Q: What does ML-r²SCAN give for Ag2AlCr2S6 [C2/m]?
A: The C66 is 37 GPa.

Task: estimate the ML-r2SCAN+rVV10 result for LiSr4Ag3 [Pmm2, no. 25].
Answer: width of the hyperbolic frequency range 0.00 eV

Task: estimate the ML-r²SCAN result for ZrNi5 [P6/mmm, no. 191].
Answer: product of resistivity and mean free path 10 ×10⁻¹⁶ Ω m²

Task: estimate the ML-r²SCAN result for V3Fe4Ge [R-3m, no. 166].
Answer: μ0M 0.53 T

Q: What does ML-r²SCAN give for La2NbC4Ge3 [P-4m2, no. 115]?
A: The Young's modulus of elasticity is 179 GPa.

Q: What does ML-r²SCAN give for Hf2Cr3Fe2 [C2/m, no. 12]?
A: The maximum plasma frequency is 2.6 eV.

Q: What does ML-r2SCAN+rVV10 shifted to the HSE06 gap give for C8H8O14Tl2Sn4 [P21/c]?
A: The double refraction at long wavelengths is 0.08.

Q: What does ML-r²SCAN give for Ca2Pt4Si3As [P-4m2, no. 115]?
A: The optical absorption per unit volume of a small spherical particle in water between 700 and 1350 nm is 4.9 μm²/μm³.